ML-r2SCAN+rVV10 with HSE06 band edges gives a cubic Nb3Al2C(110)/trigonal BaMg2Sb2(0001) stack (remark: this method failed a lab check) an electron Schottky barrier of 0.38 eV. ML-r2SCAN+rVV10 predicts that the (100) surface of ruthenium tantalum fluoride (RuTa2F12) in P-1, #2 (from the bulk band edges) has an ionization potential (IP) of 6.34 eV. ML-DFT-r2SCAN predicts that Yb3Sc6Ge in C2 has a formation energy from the elements of -0.15 eV per atom. ML-DFT-r2SCAN gives glassy Si0.59La0.41O1.154N0.427 (remark: a learned potential made the glass) an energy of formation per atom of -2.75 eV per atom.